Predictions of a model fitted to DFT for known or invented materials (not calculations)

crystal & method & remark & result \\
\hline
Ta3B4/AlGaAs2(001) Schottky contact & ML-r2SCAN & - & specific interfacial energy 1.8 J/m^2 \\
P63/mmc BN(0001) on F-43m CuI(100) & ML-r2SCAN+rVV10 & this method failed a lab check & work of separation 0.2 J/m^2 \\